Estimates, from a fitted model

For each compound: ML-estimated volume per atom [Å³]; ML-estimated formation energy [eV per atom]
Pr2SiS = 25.4, -1.60
SiAsS3 = 23.3, -0.50
Lu2Tb2GeO8 = 13.21, -3.49
K4C6N2O3 [No. 9] = 17.54, -0.69
P10H8SClO2 = 16.23, -0.29
LiTi2Cu3O6 = 11.36, -2.16
Zn0.7Ni0.3F2 = 11.32, -2.52
Sr2Eu3Mn2Cu2Br12 [No. 139] = 29.4, -1.80
Ga2Sn2Cl7 = 29.3, -1.16
yttrium sesquiselenide = 27.8, -2.14
HfC5O3H9I2 = 13.72, -0.59
KPS3 = 25.8, -0.80
Sr2Zn2Se3 = 25.8, -1.54
NaBSO5 = 11.34, -2.08
Cs3Li2AlMo4O16 = 17.48, -2.31
K3InIr2O7 [No. 194] = 14.53, -1.45
Ho3PtTe2 = 26.4, -1.44
LaPd6 = 17.42, -0.46
HfTiSe4 = 23.0, -1.33
H3MoNdO8SSi5 = 14.79, -2.19
CsHo3H2O5F2 = 13.82, -3.17
Cs2PtI2Cl4 = 33.0, -1.27
Pr0.49Sm0.21Ca0.24Mg0.06CoO3 = 10.67, -2.46
Tl1.2Li0.8TeMo2P2O14 [Pbcn] = 14.01, -1.95
PbCSeNBr = 23.0, -0.13
CsBi3Se4.9S0.1 [Pnma] = 32.3, -0.53
Ca2VP3 = 20.9, -1.03
Hg(HSO4)2 = 12.23, -1.20
CFN5O3Se5 = 17.02, 0.00
NaBiV2S6 = 20.7, -0.87
K3CsIrO4 = 20.1, -1.45
B2W3C15O15 = 15.91, -0.87